Estimates, from a fitted model

ML-estimated Youngs modulus [GPa]
Ti0.95V0.05O2 | 242
LaNi0.95Ge0.1Si0.96 | 93
Ti2AlC0.19N0.81 | 284
TeC2 | 25.6
Ir0.15Ti0.85B1.97 | 519
Zr3Sc1.5Ti0.5 | 86
Co4 P3 Si2 [P-62m] | 277
Mo0.97Cr0.03C0.88 | 499
FeN0.364O0.546 | 176
Nb0.92Ti0.08C0.969 | 480
Nb0.1664Mo0.6656B2 | 481
Ba0.75Pb0.25Se | 59
Ge1 O4 Ti1 | 262
PNbV | 315
Ti2 V3 W14 | 304
SmCr0.906Si0.6Ge2.4 | 150
Zr0.41V0.59C | 431
Ho2 Sb2 Tl1 | 76
PIr3 | 308
Ti0.9Zr0.1C0.95 | 443
SiS0.4O1.6 [P3221] | 72
C1 S1 Sc2 [P63/mmc] | 219
Al5Si3 | 98
Eu2 O7 Pt2 | 201